B3 Bi1 Pb2 S8 (space group C2/m) by ML-HSE06 → predicted band gap 2.4 eV